A fitted model's guesses for real and hypothetical materials (not calculations):

Calculations on Ni3Bi2H3O7F15 [No. 4] with ML-r²SCAN yield an effective mass of the electron polaron of 6.8 mₑ.